Estimates, from a fitted model

Columns: ML-estimated Young's modulus [gigapascals]; ML-estimated polycrystalline bulk modulus [GPa]
Ti₀.₇₉Nb₀.₂₁C = 482 254
Ti0.231Ta0.099Fe0.335Al0.335 = 234 156
Se0.1S0.9 = 16.7 10.0
Ti₀.₇₅₂₂Ge₀.₁₃₂₈Cr₀.₁₁₂O₀.₀₀₁₈ (Im-3m, no. 229) = 165 123
Co0.3Ti0.7C0.98 = 353 249
Hf3.75Cr1.25Si3 = 257 160
Cr₆Sn₇Au₁₆ = 66 105
Ti₀.₈Zr₀.₂Fe₀.₆₆₅Co₀.₅Sb = 190 133